Mo3GaSi5 (P2) | ML-r²SCAN | plasma frequency 2.45 eV
BaRu2 (Imma) | ML-r²SCAN | plasma frequency 4.02 eV
tetragonal PtGaF (P4_2/mmc) | ML-r2SCAN+rVV10 | plasma frequency 3.51 eV
MgCu2-type BaRh2 | ML-r²SCAN | plasma frequency 3.98 eV
monoclinic Ba3CaRu2 (C2/m) | ML-r2SCAN+rVV10 | plasma frequency 1.75 eV
ThMo2Si10 (Cmcm) | ML-r2SCAN, from the Fermi surface | mean plasma frequency 1.87 eV
cubic YRh7 (Fm-3m) | ML-r2SCAN, from the Fermi surface | mean plasma frequency 6.75 eV
orthorhombic NiAu5Al4 (Immm) | ML-r²SCAN | plasma frequency 5.97 eV
Fe7Zn4 (P-6m2) | ML-r²SCAN | plasma frequency 5.38 eV
monoclinic Ba2AsSe4 (P2_1/m) | ML-r2SCAN+rVV10 | plasma frequency 1.99 eV
orthorhombic Ta4SiB4 (Immm) | ML-r²SCAN | plasma frequency 4.54 eV
cubic Mn2CoGa (F-43m) | ML-r²SCAN | plasma frequency 3.15 eV
hexagonal Hf6Si2B (P-62m) | ML-r²SCAN | plasma frequency 3.23 eV
tetragonal TiRhCu2 (I4/mmm) | ML-r²SCAN | plasma frequency 4.39 eV
NdAg2Fe2 (I4/mmm) | ML-r²SCAN | plasma frequency 3.96 eV
tetragonal Y4CuAg (P4/mmm) | ML-r²SCAN | plasma frequency 3.03 eV
orthorhombic TiZrSi2 (Pmn2_1) | ML-r²SCAN | plasma frequency 2.51 eV
trigonal ScV6Ga6 (P3m1) | ML-r²SCAN | plasma frequency 1.90 eV
hexagonal LaMn5Co3Si2Ag3 (P6_3/mmc) | ML-r²SCAN | plasma frequency 2.50 eV
ZrPd5Au6 (Cmmm) | ML-r²SCAN | plasma frequency 4.25 eV
tetragonal Hf8Pt3Zn (P4/mmm) | ML-r²SCAN | plasma frequency 3.90 eV
orthorhombic Cr4AgSe3 (Cmmm) | ML-r²SCAN | plasma frequency 2.06 eV
orthorhombic Hf2Zr2Sc2NiRh (Cmm2) | ML-r²SCAN | plasma frequency 2.69 eV
tetragonal Be2IrO (I-42d) | ML-r2SCAN+rVV10 | plasma frequency 4.70 eV
PdAsSe (P213) | ML-r²SCAN | plasma frequency 3.55 eV
hexagonal Sr5P3 (P6_3/mcm) | ML-r2SCAN+rVV10 | plasma frequency 0.37 eV
rhombohedral Y4Te4Mo3S3 (R-3m) | ML-r²SCAN | plasma frequency 1.40 eV
trigonal Os8Ni (P31m) | ML-r²SCAN | plasma frequency 5.37 eV
tetragonal Ta20W4AsS3 (P4mm) | ML-r²SCAN | plasma frequency 3.61 eV
tetragonal Y2Co4OSi3 (P-4m2) | ML-r²SCAN | plasma frequency 2.79 eV
monoclinic Ba3Sr4Au2 (C2/m) | ML-r²SCAN | plasma frequency 1.87 eV
Sc8As4S3 (C2/m) | ML-r²SCAN | plasma energy in r2SCAN 2.89 eV